Approximate values from a learned model for real and hypothetical materials:

[ML-r²SCAN+rVV10] Hf3NbRh2Se7 (space group P21/m, No. 11): cohesive energy = 5.55 eV/atom
[ML-r²SCAN] Rh5Ge2Al (space group Pbam, No. 55): states at the Fermi level = 0.584 per eV per atom
[ML-r²SCAN+U] Ti3P2WN6O28 (space group P1, No. 1): hole density of states mass = 13.3 m_e
[ML-r²SCAN+rVV10 with HSE06 band edges] ordered MgTe0.5Se0.5 (space group Cm, No. 8), Cr_Mg (remark: further charges may be stable): transition level below conduction band (+1/0) = 2.47 eV